Estimates for ideal, clean interfaces

compound  method  remark  W_sep [J m-2]
cubic trimolybdenum silicide (110)/tetragonal Nb₃B₂(100) interface  surrogate r2SCAN+rVV10  -  5.2
I-42m Cu2ZnGeS4(001) on Fm-3m CdO(100)  surrogate r2SCAN+rVV10  -  0.8
cubic beryllium telluride (111)B/rhombohedral Ba₂NF(0001) interface  surrogate r2SCAN+rVV10  -  1
Fm-3m LiCl(100) on P4/nmm LaOCl(001)  surrogate r2SCAN+rVV10  -  0.2
R-3m Y2C(0001) on R-3c LaAlO3(01-12)  surrogate r2SCAN+rVV10  this method failed a lab check: work of separation  1.3
hexagonal Y₅Ge₃(0001)/cubic actinium dihydride (111) interface  surrogate r2SCAN+rVV10  -  1.5
cubic ThRh₃(100)/hexagonal magnesium(10-11) interface  surrogate r2SCAN+rVV10  -  3.7
cubic scandium antimonide (100)/orthorhombic lead zirconate (001) interface  surrogate r2SCAN+rVV10  this method failed a lab check: work of separation  1.3